Estimates only: a machine-learned model predicted what each named method would give, and no value below is a calculation or measurement. Some random noise has been added.

If estimated HSE is used for beryllium incorporated on the molybdenum sublattice next to bismuth incorporated on the sulfur sublattice (Be_Mo–Bi_S) in 2H-moly disulfide, the resulting pairing energy for neutral defects (positive = bound) is 1.5 eV.
With the estimated HSE functional, the E_b (positive = bound) for neutral defects for the Ta_i–Nb_i pair in tetragonal strontium titanium trioxide (No. 140) works out to about 1.8 eV.
The estimated HSE value of the binding energy Eb (positive = bound) for neutral defects for the (Si_O–Co_Sn) defect complex in rutile SnO2 is 2.0 eV.
For monolayer MoTe2 containing an adsorbed C atom and an extra Ta atom on the monolayer as nearest neighbours (remark: all defects neutral), the defect-pair binding energy at the estimated HSE level of theory is about 1.1 eV.
For a complex of an O vacancy and a substitutional Br impurity at the O site in α-SnO, the Eb for neutral pair from neutral constituents (energy released on pairing) expected from estimated HSE is about 0.5 eV.
The entry for Be on the Sr site complexed with Pt on the Sr site in tetragonal strontium titanate (I4/mcm, no. 140) records the estimated HSE pair binding energy (energy released on pairing) for neutral defects as 0.8 eV.
At the estimated HSE level, the binding energy (separated minus paired, all defects neutral) for the nearest-neighbour configuration of a single vanadium atom replacing Te and Ru at a site normally held by Te in monolayer MoTe2 is about 0.9 eV.
For the (Ta_Ga–Zrᵢ) defect complex in gallium antimonide, we find the estimated HSE Eb for neutral pair from neutral constituents (isolated defects minus complex) to be 1.57 eV.
Question: For the 1NN complex of B substituting for Te with a vacancy left by a missing Te atom in monolayer MoTe2, what is the defect-pair binding energy (all species neutral, positive for attraction) in estimated HSE? Answer: 0.7 eV.
Estimated pairing energy for neutral defects (> 0 is attractive) for a tantalum interstitial adjacent to a scandium interstitial in alpha-GaN (estimated HSE): 0.7 eV.
With estimated HSE, the E$_b$ (positive = bound) for neutral pair from neutral constituents for a nearest-neighbor Ga$_{\mathrm{Ge}}$–Sb$_{\mathrm{Ge}}$ pair in rutile germanium dioxide is 3.2 eV.
Note that the estimated HSE binding energy (positive if they attract) (between neutral defects) for the (Pt(i) + As(P)) complex in 3C-GaP is 0.2 eV.
For Sb_O–W_Al in alpha-Al₂O₃, estimated HSE gives the E_bind (neutral defects, positive = bound) as 1.03 eV.
